A fitted model's guesses for known or invented materials (not simulated directly):

Task: estimate the ML-r2SCAN+rVV10 shifted to the HSE06 gap result for RbHBrCl in Cm.
Answer: direct optical absorption onset E_onset at 1 μm⁻¹ 6.0 eV

Task: estimate the ML-r2SCAN shifted to the HSE06 gap result for KZn3InS5 in P1.
Answer: direct optical absorption onset E_onset at 1 μm⁻¹ 3.1 eV

Task: estimate the ML-r2SCAN shifted to the HSE06 gap result for Rb2ZrWN4 in I-4.
Answer: direct optical absorption onset E_onset at 1 μm⁻¹ 3.2 eV

Q: What does ML-r2SCAN shifted to the HSE06 gap give for RbSb(PO4)2 in P213?
A: The direct optical absorption onset E_onset at 1 μm⁻¹ is 5.5 eV.